monolayer PtSe2 on IrTe2 was studied in ML-r²SCAN+rVV10 with HSE06 band edges (remark: this method failed a lab check), where its n-type SBH equals 0.81 eV.